# Machine-learning estimates (not calculations)

[ML-r²SCAN with HSE06 band edges] ZrAg on ZnO(10-10) (remark: this method failed a lab check): E_c − E_F at the interface = -0.31 eV
[ML-r²SCAN with HSE06 band edges] C49-TiSi2 contact to diamond (100) (remark: this method failed a lab check): E_c − E_F at the interface = 3.77 eV
[ML-r²SCAN with HSE06 band edges] NbCo2Ga contact to GaN (000-1) (remark: this method failed a lab check): E_c − E_F at the interface = 0.83 eV
[ML-r²SCAN with HSE06 band edges] MgCu2 contact to Ge (110) (remark: this method failed a lab check): E_c − E_F at the interface = 0.53 eV
[ML-r²SCAN with HSE06 band edges] W5Si3 contact to AlSb (110) (remark: this method failed a lab check): E_c − E_F at the interface = 0.85 eV
[ML-r²SCAN with HSE06 band edges] WP2 contact to N-terminated diamond (111) (remark: this method failed a lab check): E_c − E_F at the interface = 1.24 eV
[ML-r²SCAN with HSE06 band edges] Ti2Cu3 contact to ZnSe (110) (remark: this method failed a lab check): E_c − E_F at the interface = 0.58 eV
[ML-r²SCAN with HSE06 band edges] Cr3Ga contact to SiGe (100) (remark: this method failed a lab check): E_c − E_F at the interface = 0.65 eV
[ML-r²SCAN with HSE06 band edges] VPd2 contact to α-Ga2O3 (0001) (remark: this method failed a lab check): E_c − E_F at the interface = 0.83 eV
[ML-r²SCAN with HSE06 band edges] Ca2In contact to SiGe (100) (remark: this method failed a lab check): E_c − E_F at the interface = 0.37 eV
[ML-r²SCAN with HSE06 band edges] Pd3B contact to CdZnTe2 (110) (remark: this method failed a lab check): E_c − E_F at the interface = 0.65 eV
[ML-r²SCAN with HSE06 band edges] CoGa3 contact to InAlAs2 (110) (remark: this method failed a lab check): E_c − E_F at the interface = 0.56 eV
[ML-r²SCAN with HSE06 band edges] La5Si3 contact to GaSb (100) (remark: this method failed a lab check): E_c − E_F at the interface = 0.09 eV
[ML-r²SCAN with HSE06 band edges] HfMo2 on Ga2AsSb(001) (remark: this method failed a lab check): E_c − E_F at the interface = 0.06 eV
[ML-r²SCAN with HSE06 band edges] NbH2 contact to GaN (000-1) (remark: this method failed a lab check): E_c − E_F at the interface = 1.14 eV
[ML-r²SCAN with HSE06 band edges] TiSi2 contact to GaN (10-10) (remark: this method failed a lab check): E_c − E_F at the interface = 0.59 eV
[ML-r²SCAN with HSE06 band edges] YPt3 contact to InAlAs2 (001) (remark: this method failed a lab check): E_c − E_F at the interface = 0.52 eV
[ML-r²SCAN with HSE06 band edges] TiTe contact to AlN (0001) (remark: this method failed a lab check): E_c − E_F at the interface = 1.53 eV
[ML-r²SCAN with HSE06 band edges] NiAs2 contact to Si (100), with Au segregated at the interface (remark: this method failed a lab check): E_c − E_F at the interface = 0.63 eV
[ML-r²SCAN with HSE06 band edges] AuSn contact to Si (111) (remark: this method failed a lab check): E_c − E_F at the interface = 0.71 eV
[ML-r²SCAN with HSE06 band edges] CuSe2 on diamond(110) (remark: this method failed a lab check): E_c − E_F at the interface = 3.46 eV
[ML-r²SCAN with HSE06 band edges] Sc3In contact to ZnS (001) (remark: this method failed a lab check): E_c − E_F at the interface = 0.85 eV
[ML-r²SCAN with HSE06 band edges] LaGe contact to Ge (111) (remark: this method failed a lab check): E_c − E_F at the interface = 0.50 eV
[ML-r²SCAN with HSE06 band edges] YIr2 contact to GaSb (110) (remark: this method failed a lab check): E_c − E_F at the interface = 0.28 eV